Learned estimates of DFT results for known or invented materials:

[ML-r2SCAN and r2SCAN+rVV10] ZnI2 (I-42d): ε_∞ = 4.35
[ML-r2SCAN+rVV10] C14H16FN5O3 (P-1): electron band mass = 8.1 mₑ
[ML-r2SCAN+rVV10] Na4BiSbAs2Se8 (P1) (remark: without LO-TO splitting): ω_max(Γ) = 262 cm^-1
[ML-RPBE] Ba6LiSm3Ta3FeO20 (P-1), (010)-oriented surface: S adsorption energy (RPBE) = -0.19 eV
[ML-DFT-r2SCAN] BaInPt2 (P4/mmm): E_form = -0.67 eV/atom
[ML-DFT-r2SCAN] Sc6Pt7Ga16 (Fm-3m), neutral missing Pt atom, Pt-rich regime: formation energy E_f = 1.80 eV
[ML-r2SCAN with HSE06 band edges] VGe2/InAlAs2 (110) interface (remark: this method failed a lab check): n-type Schottky barrier = 0.53 eV
[ML-r2SCAN+rVV10] YMnSe2 (R3m) (remark: without LO-TO splitting): ω_max(Γ) = 222 cm^-1